## Ca2AgBiS4 (space group Fmm2), fluorine dopant on a sulfur site (F_{S})
ML-r2SCAN with HSE06 band edges results
remark: further charges may be stable
transition level above valence band (+1/0): 1.25 eV